ML estimates for known or invented materials:

Compound	Theory	Remark	Effective work function [eV]
crystalline Ti₃Nb/ZrO₂, with 4.5 interfacial O atoms per nm²	ML-DFT-r2SCAN	a learned potential made the glass; this method failed a lab check	3.59
crystalline SrTaN2 on amorphous SiO2	ML-DFT-r2SCAN	a learned potential made the glass; this method failed a lab check	3.05
crystalline Cr3Al on amorphous ZrO2 with 7 O/nm² between them	ML-DFT-r2SCAN	a learned potential made the glass; this method failed a lab check	4.25
largely disordered HfMg/ZrO₂, with 2 interfacial O atoms per nm²	ML-DFT-r2SCAN	a learned potential made the glass; this method failed a lab check	3.49
ZrSi₃/HfO₂	ML-DFT-r2SCAN	a learned potential made the glass; this method failed a lab check	3.79
YSi₃/ZrO₂	ML-DFT-r2SCAN	a learned potential made the glass; this method failed a lab check	3.71
crystalline Ga₃Ru/Al₂O₃, with 4.5 interfacial O atoms per nm²	ML-DFT-r2SCAN	a learned potential made the glass; this method failed a lab check	4.75
HfMg/Al₂O₃, with 7 interfacial O atoms per nm²	ML-DFT-r2SCAN	a learned potential made the glass; this method failed a lab check	3.27